ML-r2SCAN+U+rVV10 predicts that SrCoSn2F8 [P-1] has a hole effective mass of 4.1 m0.
ML-r²SCAN gives Ba8Hf7Se2S21 [R3] a hole effective mass of 2.07 m0.
ML-r2SCAN+rVV10 predicts that S32H28F6N8O4Zn [P-1] has a hole effective mass of 14.6 m0.
ML-r2SCAN+rVV10 predicts that KTl2InCl6 [R-3] has a hole effective mass of 3.10 m0.
ML-r²SCAN gives BiInSe3 [R3m] a hole effective mass of 0.59 m0.
ML-r2SCAN+U+rVV10 gives In2VO9 [P2_1] a hole effective mass of 10.2 m0.
ML-r²SCAN gives Ca5TiIn4P2S18 [P1] a hole effective mass of 4.3 m0.
ML-r2SCAN+rVV10 predicts that Rb3SiS3 [C2/m] has a hole effective mass of 1.79 m0.
ML-r2SCAN+rVV10 gives Sn5Ge5Se9S6 [Ibca] a hole effective mass of 1.21 m0.
ML-r2SCAN+rVV10 gives C10H7O5W [P-1] a hole effective mass of 12.4 m0.
ML-r2SCAN+rVV10 gives KInSnP2 [R3m] a hole effective mass of 0.40 m0.
ML-r²SCAN predicts that Sr2N2S [C2/c] has a hole effective mass of 2.69 m0.
ML-r2SCAN+rVV10 gives C11H13NO3S [P-1] a hole effective mass of 9.9 m0.
ML-r²SCAN gives Rb15Y10Sc5S12O18 [P-1] a hole effective mass of 2.49 m0.
ML-r2SCAN+rVV10 gives PmP2O6Br [Cc] a hole effective mass of 4.2 m0.
ML-r²SCAN gives Ac2SiCO7 [P2_1/c] a hole effective mass of 4.6 m0.